Estimates from a network trained on simulations for possibly hypothetical materials

- PaTlSe$_3$ (No. 148): ML-r²SCAN+rVV10 isotopically pure average lattice thermal conductivity at 300 K (r2SCAN, BTE) 0.90 W/m-K
- Al$_4$Ca (No. 139): ML-DFT (r2SCAN) (remark: without LO-TO splitting) maximum zone-center phonon frequency (no LO-TO splitting) 389 cm-1
- orthorhombic thallium iodide (001) with a cubic cadmium telluride (100) overlayer: ML-r²SCAN+rVV10 (remark: this method failed a lab check) work of separation (WoS) 0.37 J m⁻²
- Li4Be2ZnPN5 (Cc): ML-DFT (r2SCAN) estimated electronic band gap 3.59 eV